Predictions of a model fitted to DFT for materials that may not exist (not first-principles results)

Sr3Zr12MgO32 in P1 by ML-PBE0 → estimated band-gap energy 5.37 eV
CdSe/Hg0.375Cd0.625S0.375Se0.625 heterostructure on ZnTe(001) by ML-HSE06 + SOC (remark: this method failed a lab check) → conduction band offset E_c(Hg0.375Cd0.625S0.375Se0.625) − E_c(CdSe) -0.42 eV
Ti2N/ZnS(110) contact by ML-r²SCAN with HSE06 band edges (remark: this method failed a lab check) → electron barrier height 1.16 eV
CaCs4N6 in Cmcm by ML-r²SCAN → Drude plasma frequency 1.21 eV